| Compound | Space group | Case | Functional | Remark | Result |
|---|---|---|---|---|---|
| Tl2SrUS4 | P2/m | - | ML-r²SCAN+rVV10 | - | predicted VBM–CBM gap 0.48 eV |
| Ag3 Al3 S2 Se4 | Cmce | - | ML-r²SCAN | - | clamped-ion dielectric permittivity ε(∞) 5.76 |
| Ge<sub>1−x</sub>Sn<sub>x</sub> (x = 0.0625)/Ge<sub>1−x</sub>Sn<sub>x</sub> (x = 0.03125) heterostructure on a (001) Si substrate | - | - | ML-HSE06 + spin-orbit coupling | this method failed a lab check | hole barrier from Ge<sub>0.9375</sub>Sn<sub>0.0625</sub> into Ge<sub>0.96875</sub>Sn<sub>0.03125</sub> 0.06 eV |
| Cu | Fm-3m | Hf as a dilute alloying solute | ML-r²SCAN | - | enthalpy of dissolution of the solute from its elemental form 0.60 eV |